Within ML-r2SCAN, In2Ru2O7 in Fd-3m is found to have an E(next same-spin CB) − E(lowest CB) of 0.10 eV.

Within ML-r²SCAN+rVV10, Sb16H20Br2CuN4O10 in P-1 is found to have an E(next same-spin CB) − E(lowest CB) of 0.76 eV.

Within ML-r²SCAN+rVV10, CeNa2Tl2Se4 in C2/m is found to have an E(next same-spin CB) − E(lowest CB) of 0.00 eV.

C9H3Co2FO6 in C2/c was studied in ML-r²SCAN+rVV10, where its E(next same-spin CB) − E(lowest CB) equals 0.00 eV.